Estimates, from a fitted model

Columns: ML-estimated thermal conductivity [W/(m K)]; ML-estimated Debye temperature [K]; ML-estimated shear modulus [gigapascals]; ML-estimated average atomic volume [Å³ per atom]
CeZn2Co4S10: 4.18, 376, 44.7, 17.2
Ba2NbRhO6: 3.46, 451, 89, 13.3
Cu3NbS3.23Se0.77: 2.92, 284, 26.8, 21
YSbSe2O: 1.65, 221, 27.2, 22
H2O3: 2.88, 302, 7.5, 9.6
FeEr2S4 [Cc, no. 9]: 1.64, 283, 31.2, 22
YbBeGa: 18.2, 295, 44.9, 18.2
Mg2Si0.52Ge0.48: 4.09, 523, 47.4, 22
GdCa4Co3O10: 2.52, 449, 60, 12.1
Na2FeP2H2Cl6: 0.99, 222, 8.7, 22
Na2KBr3 [Pnma, no. 62]: 1.50, 197, 9.8, 30
Ru3C10SO10: 4.68, 253, 9.9, 16.9
Mg2AsO3: 4.64, 523, 55, 12.2
CsPb2I5: 0.313, 96.1, 6.3, 43
Sr2PbS3: 1.20, 253, 30.6, 27
Cu3VTe3.2P0.8: 2.34, 215, 23.0, 22
AgPb4AuSe6: 0.392, 144, 16.7, 26
ZrOsCl8: 1.35, 153, 6.9, 26
BaFe2S2: 1.50, 315, 36.7, 19.8
Sr2CaP2: 2.45, 283, 24.0, 29
Ag2CF6: 0.72, 164, 6.4, 13.6
SiTe5: 2.53, 144, 10.5, 33
BeAl1.99Cr0.01O4: 31.2, 1050, 162, 8.1
WCo: 40.7, 358, 110, 13.1